compound, symmetry, case, method, remark, acceptor ionization energy (-/0) [eV]
Y3Al5O12, Ia-3d, Zr on Y's site, ML-r2SCAN with HSE06 band edges, further charges may be stable, 6.24
SiSe2, Ibam, Si on Se's site, ML-HSE06 hybrid DFT, further charges may be stable, 2.04
Cd2GeP4, Pnma, missing cadmium atom, ML-r2SCAN with HSE06 band edges, further charges may be stable, 0.03
InAuS2, Ibam, missing gold atom, ML-r2SCAN+rVV10 with HSE06 band edges, further charges may be stable, 0.14
Zr3Hf7O20, Cmmm, Hf vacancy, ML-HSE06 hybrid DFT, further charges may be stable, 1.23
Mg7ZnTe8, R3m, Mg on Te's site, ML-HSE06 hybrid DFT, further charges may be stable, 2.51
GaBaF5, P2_12_12_1, gallium-site nickel, ML-HSE06 hybrid DFT, further charges may be stable, 2.94
Mg2SnGeP4, I-4, Ga on Ge's site, ML-HSE06 hybrid DFT, further charges may be stable, 0.15
ScSe2, C2/m, selenium-site arsenic, ML-DD-RSH-CAM, further charges may be stable, 0.81
Zn3O9S2, P2_1/m, oxygen-site nitrogen, ML-r2SCAN with HSE06 band edges, further charges may be stable, 1.92
La2O3, Ia-3, lanthanum-site aluminum, ML-HSE06 hybrid DFT, further charges may be stable, 4.62
AlGa7As8, F-43m, aluminum-site magnesium, ML-HSE06 hybrid DFT, further charges may be stable, 0.04
TiZr3O8, I-42m, missing oxygen atom, ML-HSE06 hybrid DFT, further charges may be stable, 4.43
SiO2, P2_1, oxygen-site nitrogen, ML-HSE06 hybrid DFT, further charges may be stable, 3.67
SnSeS, P3m1, selenium-site phosphorus, ML-r2SCAN+rVV10 with HSE06 band edges, further charges may be stable, 0.82
Bi2Te2Se, P21/c, Se on Bi's site, ML-HSE06 hybrid DFT, further charges may be stable, 0.56